Estimates, from a fitted model

Keep in mind that the ML-estimated electron affinity of SiAs2S7 is 3.51 electronvolts.

# room-temperature ML-estimated electron affinity EA for Ag2Al2SrSeS4
value = '3.25 eV'